Estimates for ideal, clean interfaces

- P63/mmc Mg(0001) on R-3m RbDyO2(10-11): ML-estimated r2SCAN+rVV10 (remark: this method failed a lab check: work of separation) work per unit area to separate the interface into two free surfaces 0.31 J/m2
- BaZnF4(010) with a Sr3GeO(100) overlayer: ML-estimated r2SCAN+rVV10 work per unit area to separate the interface into two free surfaces 0.76 J/m2
- Mo(110) with a Ca(111) overlayer: ML-estimated r2SCAN+rVV10 work per unit area to separate the interface into two free surfaces 2.38 J/m2
- HgIn(01-12) with a DyH2(111) overlayer: ML-estimated r2SCAN+rVV10 work per unit area to separate the interface into two free surfaces 1.49 J/m2
- Cmcm CaAg(111) on P63/mmc Cd(10-11): ML-estimated r2SCAN+rVV10 work per unit area to separate the interface into two free surfaces 1.63 J/m2
- Y2BiO2(001) with a MoSi2(110) overlayer: ML-estimated r2SCAN+rVV10 work per unit area to separate the interface into two free surfaces 2.68 J/m2
- Im-3m W(110) on Pm-3n Nb3Pt(110): ML-estimated r2SCAN+rVV10 work per unit area to separate the interface into two free surfaces 5.12 J/m2
- Ti2GaN(0001) with a Pt2Si3(0001) overlayer: ML-estimated r2SCAN+rVV10 work per unit area to separate the interface into two free surfaces 4.42 J/m2
- B4C(010) with a SrSe(100) overlayer: ML-estimated r2SCAN+rVV10 work per unit area to separate the interface into two free surfaces 1.27 J/m2
- I-42d CuInSe2(101) on I4/mcm TlSe(100): ML-estimated r2SCAN+rVV10 work per unit area to separate the interface into two free surfaces 0.48 J/m2
- Al2O3(0001) (corundum structure)–Ce(111) interface: ML-estimated r2SCAN+rVV10 (remark: this method failed a lab check: a work of adhesion's change between two substrates) reversible work per unit area to separate the interface into two free surfaces 1.98 J/m2
- Pr2O2S(01-11) with a Hf3Ge2(111) overlayer: ML-estimated r2SCAN+rVV10 (remark: this method failed a lab check: work of separation) work per unit area to separate the interface into two free surfaces 1.55 J/m2
- P4/mmm PdHg(101) on P63/m Ba4Ta2O9(10-12): ML-estimated r2SCAN+rVV10 (remark: this method failed a lab check: work of separation) work per unit area to separate the interface into two free surfaces 0.71 J/m2
- TiGa3(101) with an YNi2(110) overlayer: ML-estimated r2SCAN+rVV10 work per unit area to separate the interface into two free surfaces 3.64 J/m2
- Os(0001) on ScN(001) (rock salt structure): ML-estimated r2SCAN+rVV10 (remark: this method failed its lab check) reversible work per unit area to separate the interface into two free surfaces 2.22 J/m2
- KBiS2(10-14) with a BaF2(110) overlayer: ML-estimated r2SCAN+rVV10 work per unit area to separate the interface into two free surfaces 0.55 J/m2